Crystal  Space group  Case  Method  Remark  Result
amorphous Y39La37Zr24 oxide  -  -  ML-r2SCAN with HSE06's shift  a learned potential made the glass; this method failed a lab check  estimated optical gap E_opt from Tauc extrapolation 5.20 eV
Mg(0001)/NbB(010)  -  -  ML-r2SCAN+rVV10  this method failed a lab check  ideal work of separation 2.63 J m⁻²
C10H10Cl3MnBr2S  P-1  -  ML-r2SCAN+rVV10  -  estimated electronic band gap 2.13 eV
BaBiO(BO3)  Pnma  Ba interstitial migration, ion charge: 2, path: the easiest  ML-r2SCAN on a learned potential's paths  -  E_mig 0.18 eV
amorphous Ni53Ge32Si15 oxide  -  -  ML-r2SCAN with HSE06's shift  a learned potential made the glass; this method failed a lab check  estimated optical gap E_opt from Tauc extrapolation 4.27 eV
Ge–As–Te glass (31 at.% Ge, 12 at.% As and 57 at.% Te)  -  -  ML-HSE06 hybrid DFT  a learned potential made the glass  estimated energy gap excluding band tails 1.27 eV
LaCu3Fe4O12  Im-3  -  ML-r2SCAN+U and PBEsol+U  -  electronic dielectric constant 13.1
Ba3ZnSb2O9  P63/mmc  -  ML-r2SCAN meta-GGA  -  effective mass of a hole (m*h) 2.28 m_e
TbHg(110) [Pm-3m]/CaAl4O7(11-1) [C2/c] contact  -  -  ML-r2SCAN+rVV10 with HSE06 band edges  this method failed a lab check; 4f levels left out  ΦBn 1.26 eV
Ba2CdAs2  Cmc21  -  ML-r2SCAN+rVV10  without LO-TO splitting  highest phonon wavenumber at q = 0 (without LO–TO splitting) 174 cm-1
La2CuU3  Fmmm  -  ML-r2SCAN meta-GGA  -  free-carrier plasma frequency 2.83 eV
YScO3/YGa0.25Lu0.75O3 heterojunction on PrScO3(001)  -  -  an ML model of a dielectric-dependent hybrid + SOC  this method failed a lab check  valence band offset (YScO3 relative to YGa0.25Lu0.75O3) -0.29 eV
molybdenum  Im-3m  dilute Ni solute  ML-r2SCAN meta-GGA  -  enthalpy of solution from the pure element 0.87 eV
Ga3Ni on amorphous ZrO2  -  -  ML-r2SCAN meta-GGA  a learned potential made the glass  unrelaxed W_sep 0.73 J m⁻²
ZrSnSe3O  R-3m  -  ML-r2SCAN+rVV10  -  incompressibility 38.8 GPa
In0.62Ge0.23W0.15Ox glass  -  -  ML-r2SCAN meta-GGA  a learned potential made the glass  low-frequency dielectric constant 14.1
MgS/GaAsP (12.5% P) heterojunction on GaP0.75Sb0.25(001)  -  -  ML-HSE06 + SOC  this method failed a lab check  conduction band offset (GaAs0.875P0.125 relative to MgS) -0.42 eV
Ge/In0.3125Al0.25Ga0.4375As on AlAs0.66Sb0.34(110)  -  -  ML-HSE06 + SOC  this method failed a lab check  conduction band offset (In0.3125Al0.25Ga0.4375As relative to Ge) 0.24 eV
CaTa2O6  Pbcn  (310) surface  ML-DFT (PBEsol)  -  surface formation energy 1.01 J m⁻²
ZrMoN2  Pnma  -  ML-HSE06 hybrid DFT  -  estimated electronic band gap 0.00 eV
La6RuIr2Pt  R3  -  ML-r2SCAN meta-GGA  -  estimated electronic band gap 0.00 eV
P4/nmm ZrS(001) on Cmcm Fe3Al2Si4(010)  -  -  ML-r2SCAN+rVV10  this method failed a lab check  ideal work of separation 1.66 J m⁻²
Tm2TiO5  R3m  -  ML-HSE06 hybrid DFT  -  electronic dielectric constant 3.85
Bi4As4O11S  P1  -  ML-r2SCAN+rVV10  -  electron effective mass 0.83 m_e
antipovite (Cu5O2(PO4)2)  -  -  ML-r2SCAN meta-GGA  -  E_form -1.45 eV/atom
Sr2CuAg  Amm2  -  ML-r2SCAN meta-GGA  -  free-carrier plasma frequency 4.33 eV
CaMg11Nb5Co14Sb12(1 3 0)  Cm  -  ML-r2SCAN meta-GGA  -  surface formation energy 1.35 J m⁻²
cesium hexachloropalladate(IV)  Fm-3m  (1 1 1) face, from the bulk band edges  ML-r2SCAN+rVV10  -  ionization potential 6.97 eV
MnVTe7P4Se7  I41/a  -  ML-r2SCAN+U  -  electron effective mass 2.65 m_e
SbC9  P-62m  -  ML-r2SCAN meta-GGA  -  estimated electronic band gap 0.00 eV
ScTi6Ge4  R-3m  -  ML-r2SCAN meta-GGA  -  E_form -0.67 eV/atom
TaS2/AlSb(001) Schottky junction  -  -  ML-r2SCAN meta-GGA  -  interface energy per unit area -0.03 J m⁻²